We used a machine-learned model to estimate what the named method would give for every value below; these are not calculations or measurements. Some random noise has been added.

With the surrogate HSE06 functional, the neutral-pair binding energy for a complex of a substitutional S atom and a single Ge vacancy at nearest-neighbour separation in Ge (Fd-3m) works out to 2.42 eV.
The binding energy (drop in energy from two distant neutral defects to one neutral pair) that surrogate HSE06 assigns to a defect pair in SiGe, ordered as zinc blende (the real alloy is random) with H on the Si sublattice next to Fe on the Ge sublattice is 1.9 eV.
Property: pair stabilization energy (energy saved by combining two neutral defects into a neutral complex); system: Si with one Au atom in place of a host Si atom sitting right next to an extra Ag atom between lattice sites; surrogate HSE06 value: about 1.6 eV.
Within the surrogate HSE06 approximation, the binding energy (energy released when two neutral defects form a neutral pair) for the Ni_Si substitutional defect adjacent to the Hf-on-Si substitution in SiGe (F-43m) takes the value 1.1 eV.
The surrogate HSE06 prediction for the total association energy (energy released when the vacancy and all dopants come together, all species neutral) of the vacancy-centred TeB2V cluster in Si is about 4.39 eV.
[surrogate HSE06] The pair binding strength (energy by which the neutral pair lies below its separate neutral constituents) for the F interstitial and Sr on the Si sublattice on neighbouring sites in SiGe (F-43m) is 1.58 eV.
The neutral complex binding energy for a complex of the Zr_Ge substitutional defect and substitutional Ba at nearest-neighbour separation in germanium, according to surrogate HSE06, is about 2.30 eV.
Method: surrogate HSE06; property: binding energy (energy released when two neutral defects form a neutral pair); structure: a defect pair in SiGe, ordered as zinc blende (the real alloy is random) with the Fe-on-Si substitution next to the Mn-on-Ge substitution; value: 1.34 eV.
According to surrogate HSE06, the association energy (energy released on pairing, with all species neutral) for silicon containing the N_Si substitutional defect and the Ni_Si substitutional defect as nearest neighbours equals about 1.7 eV.
The short answer is that the surrogate HSE06 trapping energy (energy released when the neutral cluster binds one more neutral interstitial) for an interstitial Ag atom attached to the vacancy-centred Si4V cluster in germanium is 3.9 eV.
In this work, the defect-defect binding energy for one Hf atom in an interstitial position with Mg at a site normally held by Si as its nearest neighbour in SiGe (F-43m) (remark: all defects neutral) at the surrogate HSE06 level is 2.08 eV.
Density functional theory with surrogate HSE06 puts the capture energy (drop in energy on adding one neutral interstitial to the neutral cluster) for silicon containing interstitial W attached to a cluster of two Al substituted next to a vacancy at 3.01 eV.
The trapping energy (energy released when the neutral cluster binds one more neutral interstitial) for the dopant-decorated vacancy PV in Si (Fd-3m) after capturing an interstitial Li atom, according to surrogate HSE06, is about 1.8 eV.
As for an extra Fe atom between lattice sites paired with the Ti_i defect at nearest-neighbour distance in germanium (remark: all defects neutral), the defect-pair binding energy with surrogate HSE06 comes out at 1.72 eV.
For a pair of adjacent defects in Si comprising Se substituting for Si and interstitial Hf, the association energy (energy released on pairing, with all species neutral) expected from surrogate HSE06 is 1.06 eV.
